Neither calculated nor measured, every value below is a machine-learned model's estimate of what the named method would find. Some random noise has been added.

If you need the interfacial segregation energy (energy at the preferred interface site, taking the semiconductor interior as zero) for the Sc2Pt (relaxed from COD 2106085)/Si(110) heterointerface hosting the Fe interstitial (remark: an idealized interface), surrogate r2SCAN gives -2.05 eV.
The surrogate r2SCAN data give the interfacial segregation energy (energy at the preferred interface site, taking the semiconductor interior as zero) for one Cu atom in an interstitial position at the interface between amorphous Hf0.9Si0.1O1.45N0.36 and SiGe(001) (remark: an idealized interface; a learned potential made the glass) as about -0.6 eV.
In this work, the segregation energy (final minus initial energy as the dopant leaves the semiconductor interior for the best interface site) for interstitial Mo at the boundary between Ge(111) and a film of Os (remark: an idealized interface) at the surrogate r2SCAN level is about -1.77 eV.
Surrogate r2SCAN | B occupying one Si site at the Si(111) face beneath a layer of NbGe2 (remark: an idealized interface) | interfacial segregation energy (energy at the preferred interface site, taking the semiconductor interior as zero) | -0.8 eV
In this work, the interface segregation energy (referenced to the dopant inside the semiconductor, negative if the best interface site attracts it) for the TaC/Ge(110) interface with P on a host lattice site (remark: an idealized interface) at the surrogate r2SCAN level is -1.3 eV.
If surrogate r2SCAN is used for the Au_i defect at the junction of Li and SiGe(001) (remark: an idealized interface), the resulting dopant segregation energy (best interface site relative to the semiconductor interior, negative if the interface is preferred) is about -3.6 eV.
Result for Bi on a host lattice site located at the Ge(111)/Y3Si5 boundary (remark: an idealized interface), surrogate r2SCAN level, dopant segregation energy: about -0.7 eV.
With the surrogate r2SCAN functional, the segregation energy (energy change on moving the dopant from inside the semiconductor to its most stable interface site) for substitutional Se on the Si site at an interface site in the PtGe2/Si(001) stack (remark: an idealized interface) works out to -2.53 eV.
We report the surrogate r2SCAN bulk-to-interface transfer energy (dopant energy at the best interface site minus that in the semiconductor) for the C_Ge substitutional defect at the interface of EuSi2 on Ge(110) (remark: an idealized interface) as about -2.34 eV.
For Be at a site normally held by Si at the interface of Si(001) with an overlayer of Ga (remark: an idealized interface), we find the surrogate r2SCAN solute segregation energy (energy with the dopant at its preferred interface site less that with it in the semiconductor) to be -1.1 eV.
The surrogate r2SCAN value of the segregation energy (dopant energy at the best interface site minus that inside the semiconductor) for a single S atom replacing Ge at the Ge(001) face beneath a layer of amorphous TiZrO4 (remark: an idealized interface; a learned potential made the glass) is -1.4 eV.
For Au on Ge(110) with substitutional Al on the Ge site at the interface (remark: an idealized interface), the segregation energy per atom (most stable interface position minus a position inside the semiconductor) expected from surrogate r2SCAN is about -1.4 eV.
Evaluating the best-site segregation energy for the Pt2Ge (Fe2P type)/Si(001) interface with a single Mg atom replacing Si (remark: an idealized interface) with surrogate r2SCAN gives -3.7 eV.
The surrogate r2SCAN value of the energy of segregation (dopant at the optimal interface site minus dopant in the semiconductor) for a single Mg atom replacing Si in the interfacial region of Nb3Ga/Si(111) (remark: an idealized interface) is -3.3 eV.
This section concerns the Hf_i defect at the plane of contact between Hf5Ge3 and Si(111) (remark: an idealized interface), whose solute segregation energy (energy with the dopant at its preferred interface site less that with it in the semiconductor) in surrogate r2SCAN is -3.3 eV.
With surrogate r2SCAN, the bulk-to-interface segregation energy for the PdGe (MnP type)/Ge(001) heterointerface hosting substitutional Bi (remark: an idealized interface) is about -1.27 eV.
Surrogate r2SCAN | an interface between V3Pd (relaxed from COD 1523039) and Si(111) containing substitutional Sb (remark: an idealized interface) | interfacial segregation energy | -1.0 eV
Q: What is the surrogate r2SCAN segregation energy (negative when the best interface site is more stable than a site inside the semiconductor) for the HfH2 (relaxed from COD 2310961)/Si(001) interface with the Ta interstitial (remark: an idealized interface)? A: about -1.6 eV.
